Surrogate-model predictions

| Crystal | Symmetry | Case | Theory | Result |
|---|---|---|---|---|
| beta-gallium oxide | - | Al_Ga-P_Ga | ML-DFT-HSE06 | binding energy (positive if they attract) (Al_Ga(0) + P_Ga(0) → Al_Ga–P_Ga(0)) 0.04 eV |
| wurtzite gallium nitride | P63mc | K_Ga-Zn_Ga | ML-predicted DFT-HSE06 | binding energy (positive if they attract) (between neutral defects) 0.98 eV |
| monoclinic hafnium oxide | P21/c | W_Hf-Li_i | ML-predicted DFT-HSE06 | binding energy (positive if they attract) (W_Hf(-1) + Li_i(+1) → W_Hf–Li_i(0)) 0.55 eV |
| ZB gallium arsenide | - | I_As-H_i | estimated DFT-HSE06 | binding energy (positive if they attract) (I_As(+2) + H_i(-1) → I_As–H_i(+1)) 1.2 eV |
| 4H-silicon carbide | - | Sb_Si-Se_Si | ML-predicted DFT-HSE06 | binding energy (positive if they attract) (between neutral defects) 0.28 eV |
| w-aluminum nitride | - | Nb_Al-Ni_Al | ML-predicted DFT-HSE06 | binding energy (positive if they attract) (Fermi level at the conduction band's bottom) 0.33 eV |
| diamond cubic silicon | Fd-3m | C_i-Ni_i | estimated DFT-HSE06 | binding energy (positive if they attract) (C_i(-1) + Ni_i(0) → C_i–Ni_i(-1)) 0.92 eV |